{"formula": "TaW5O18(NO2)", "sg": "Cmm2", "case": "(101) surface", "xc": "an ML model of the study of adsorption in HSE06 (starting from r2SCAN's structures)", "HSE06-calculated oxygen adsorption energy ΔE_O [eV]": 3.01}
{"formula": "Ga₃Si₃Sn₃H₄Pd₆", "sg": "Cmmm, no. 65", "xc": "ML-r2SCAN", "free-carrier plasma frequency [eV]": 4.44}
{"formula": "Co₃RuPd₂", "sg": "P4/mmm, no. 123", "xc": "ML-r2SCAN", "predicted E_gap [eV]": 0.00}
{"formula": "Li₂MoO₃(TeO₃)", "sg": "P2₁/c, no. 14", "xc": "ML-r2SCAN", "hole effective mass mh* [m₀]": 3.9}